Approximate values from a learned model for materials that may not exist (not simulated directly):

Formula & Symmetry & Case & Theory & Remark & Result \\
\hline
AgNbO3/LaScO3 heterojunction on LaAlO3(001) & - & - & an ML model of a dielectric-dependent hybrid+SOC & this method failed a lab check & hole barrier from the first layer into the second 0.93 eV \\
Ba5Sn2As6 & Pbam & (010) surface plane, from the bulk band edges & ML-HSE06 & - & ionization potential 2.20 eV \\
BL MnWS4 & - & - & ML-r2SCAN+rVV10 & this method failed a lab check & work of separation 0.336 J/m² \\
a-Si-Zr-Al-Mg-O-N (cation ratio Si:Zr:Al:Mg = 69:20:6:5, N/(N+O) = 0.31) & - & - & ML-r2SCAN+rVV10 & a learned potential made the glass & Young's modulus 122 GPa \\
cubic PbSe(111)/spinel MgSc2S4(100) stack & - & - & ML-r2SCAN+rVV10 with HSE06 band edges & - & valence offset (film less substrate) 2.19 eV \\
Pd on diamond(001) & - & - & ML-r2SCAN & - & interface energy 3.70 J/m² \\
Au(111) on SrO(110) (rock salt structure) & - & - & ML-r2SCAN+rVV10 & this method failed a lab check & work of separation 1.19 J/m² \\
Fr3B6H12O4Br & P63mc & T = 300 K & ML-r2SCAN & - & isotopically pure lattice thermal conductivity 0.74 W/(m K) \\
β-Al1.25In0.25Ga0.5O3/β-Ga1.5Al0.5O3 heterojunction on β-Al0.25Ga1.75O3(−201) & - & - & an ML model of a dielectric-dependent hybrid+SOC & this method failed a lab check & electron barrier from the first layer into the second -0.43 eV \\
a-Y–In–Ge–Se (22 at.% Y, 20 at.% In, 41 at.% Ge and 17 at.% Se) & - & - & ML-r2SCAN+rVV10 & a learned potential made the glass & Young's modulus 57 GPa \\
Ra2InSb2Cl & P42/mcm & (101) surface & ML-r2SCAN & - & surface energy 0.39 J/m2 \\
body-centered cubic Nb(110)/cubic BaSe(100) interface & - & - & ML-r2SCAN+rVV10 with HSE06 band edges & this method failed a lab check & electron barrier 0.11 eV \\
zinc tin phosphide & I-42d & In-on-Sn substitution & ML-r2SCAN with HSE06 band edges & further charges may be stable & transition level above valence band (0/-1) 0.02 eV \\
TlScSiSeS3 & P212121 & - & ML-r2SCAN & - & hole mass 1.57 m_e \\
amorphous Ge20Ag8Ta57Se15 & - & - & ML-r2SCAN+rVV10 & a learned potential made the glass & Young's modulus 112 GPa \\
a-B-Mg-Y-O-N (cation ratio B:Mg:Y = 72:16:12, N/(N+O) = 0.43) & - & - & ML-r2SCAN & a learned potential made the glass & static dielectric constant 7.8 \\
a-Ge–Sb–Te–Se (26 at.% Ge, 30 at.% Sb, 19 at.% Te and 25 at.% Se) & - & - & an ML model of a learned potential & - & density 5.37 g/cm³ \\
Ba3Zr6Se10S5 & P-3m1 & T = 300 K & ML-r2SCAN+rVV10 & - & isotopically pure lattice thermal conductivity 1.72 W/(m K) \\
cubic NaCl(100)/layered perovskite Ca3Ti2O7(100) stack, fit 2 & - & - & ML-r2SCAN+rVV10 with HSE06 band edges & - & valence offset (film less substrate) -1.42 eV \\
Ba12Al14O33 & P1 & - & ML-r2SCANh & - & electronic permittivity 2.90 \\
GaAs(001)/Ni3B interface & - & - & ML-r2SCAN with HSE06 band edges & this method failed a lab check & electron barrier 0.68 eV \\
RbRuS2 & C2/c & - & ML-r2SCAN+rVV10 & - & electron effective mass 3.4 m_e \\
trigonal Se(10-10)/3R-CuCrO2(1-102) stack & - & - & ML-r2SCAN+rVV10 with HSE06 band edges & - & valence offset (film less substrate) 0.23 eV \\
BL YCl3 & - & - & ML-r2SCAN+rVV10 & this method failed a lab check & work of separation 0.149 J/m² \\